{"formula": "TiAg5Hg", "sg": "P4/mmm", "xc": "ML-r2SCAN meta-GGA", "spectral reflectance R(λ) at 650 nm [%]": 61.2}
{"formula": "Sc4As2SbSe", "sg": "P2/m", "xc": "ML-r2SCAN+rVV10", "cohesion energy calculated with SO coupling [eV atom⁻¹]": 5.07}
{"formula": "CuTe on O-terminated diamond(111)", "xc": "ML-r2SCAN with HSE06 band edges", "remark": "this method failed a lab check", "Schottky barrier height for holes [eV]": 1.38}
{"formula": "Ba2HoCo2TaO8", "sg": "P2/m", "xc": "ML-r2SCAN meta-GGA", "remark": "4f moments left out", "mean-field ordering temperature [K]": 265}
{"formula": "BeLaCr4S8", "sg": "P3m1", "xc": "ML-r2SCAN meta-GGA", "R_min at the reflectivity dip [%]": 28.2}
{"formula": "CaGd4BeB4O14", "sg": "P-1", "xc": "ML-r2SCAN and HSE06", "clamped-ion polarisability [Å³ per formula unit]": 28.0}
{"formula": "Na2PbS2", "sg": "Pbcn", "xc": "ML-r2SCAN meta-GGA", "F_vib(1000 K) [meV atom⁻¹]": -443}
{"formula": "Cs2Ni26B6Au", "sg": "P6/mmm", "xc": "ML-r2SCAN meta-GGA", "volume magnetization μ0M [T]": 0.135}